According to ML-DFT-r2SCAN, Y15LaO24 (No. 5) (at a temperature of 300 K) has a κL (isotopically pure) of 10 W/mK.

According to ML-DFT-r2SCAN, CaAlO4La (No. 37) has a r2SCAN-BTE orientationally averaged lattice thermal conductivity at 300 K in the isotopically pure limit of 4 W/mK.

At the ML-DFT-r2SCAN level, Al7As7H10C10O35 (C2/m) (temperature: 300) shows a r2SCAN-BTE orientationally averaged lattice thermal conductivity at 300 K in the isotopically pure limit of 5 W/mK.

According to ML-r2SCAN+rVV10, AlReGe (No. 107) (temperature: 300) has a r2SCAN-BTE orientationally averaged lattice thermal conductivity at 300 K in the isotopically pure limit of 24 W/mK.

According to ML-DFT-r2SCAN, VSn7O16 (No. 99) (temperature: 300) has a r2SCAN-BTE orientationally averaged lattice thermal conductivity at 300 K in the isotopically pure limit of 23 W/mK.

According to ML-DFT-r2SCAN, Na3GdS3 (R-3) has a r2SCAN-BTE orientationally averaged lattice thermal conductivity at 300 K in the isotopically pure limit of 2.3 W/mK.

At the ML-r2SCAN+U level, Pb4MnSiO8 (Cmmm) (at 300 K) shows a κL (isotopically pure) of 1.7 W/mK.

According to ML-DFT-r2SCAN, BeBaGeO4 (No. 159) has a r2SCAN-BTE orientationally averaged lattice thermal conductivity at 300 K in the isotopically pure limit of 2.6 W/mK.